Estimated by a model fitted to DFT

Within ML-estimated r2SCAN+rVV10, Sc(0001) on TiSi(001) (FeB structure) (remark: this method has passed no lab check, and failed one on pairs that react) is found to have an interfacial work of separation of 3.04 J/m^2.
F-43m ScNiSb(110) on R-3c InF3(10-14) was studied in ML-estimated r2SCAN+rVV10, where its interfacial work of separation equals 2.32 J/m^2.
Pm-3m YbPd(111) on Pnma Ni3B(001) was studied in ML-estimated r2SCAN+rVV10, where its interfacial work of separation equals 3.37 J/m^2.
a TaN(11-20) (P-6m2)/K2HgO2(110) (I4/mmm) junction was studied in ML-estimated r2SCAN+rVV10 (remark: this method failed a lab check: work of separation), where its interfacial work of separation equals 3.62 J/m^2.
a LaSe(100) (Fm-3m)/PbTiO3(210) (P4mm) junction was studied in ML-estimated r2SCAN+rVV10 (remark: this method failed a lab check: work of separation), where its interfacial work of separation equals 1.94 J/m^2.
a Bi3Se4(0001) (R-3m)/AuSn(10-10) (P6_3/mmc) junction was studied in ML-estimated r2SCAN+rVV10, where its interfacial work of separation equals 0.48 J/m^2.
Within ML-estimated r2SCAN+rVV10, the Li3PO4(110)–Na(110) interface (remark: this method failed a lab check: a work of adhesion's change between two substrates) is found to have an interfacial work of separation of 0.37 J/m^2.
the InTaO4(010)–Ni(001) interface was studied in ML-estimated r2SCAN+rVV10 (remark: this method failed a lab check: a work of adhesion's change between two substrates), where its interfacial work of separation equals 1.94 J/m^2.
Within ML-estimated r2SCAN+rVV10, Fm-3m NiO(100) on Pm-3m KMgH3(110) is found to have an interfacial work of separation of 0.71 J/m^2.
Within ML-estimated r2SCAN+rVV10, a MoB(001) (I4_1/amd)/SrIn2O4(001) (Pnma) junction (remark: this method failed a lab check: work of separation) is found to have an interfacial work of separation of 1.57 J/m^2.
a LiO(11-20) (P6_3/mmc)/RbCl(110) (Fm-3m) junction was studied in ML-estimated r2SCAN+rVV10, where its interfacial work of separation equals 0.52 J/m^2.
Within ML-estimated r2SCAN+rVV10, a Ga2O3(01-12) (R-3c)/Sr4P2O(101) (I4/mmm) junction is found to have an interfacial work of separation of 1.71 J/m^2.
Within ML-estimated r2SCAN+rVV10, P4/mmm PdHg(110) on R-3c Fe2O3(0001) (remark: this method failed a lab check: work of separation) is found to have an interfacial work of separation of 1.32 J/m^2.
Within ML-estimated r2SCAN+rVV10, the Li3PO4(110)–Mg(0001) interface (remark: this method failed a lab check: a work of adhesion's change between two substrates) is found to have an interfacial work of separation of 0.39 J/m^2.
Within ML-estimated r2SCAN+rVV10, an Y4C5(100) (Pbam)/RbLuSe2(0001) (R-3m) junction (remark: this method failed a lab check: work of separation) is found to have an interfacial work of separation of 0.24 J/m^2.
Within ML-estimated r2SCAN+rVV10, a HfN(100) (Fm-3m)/SrGa4(112) (I4/mmm) junction is found to have an interfacial work of separation of 1.81 J/m^2.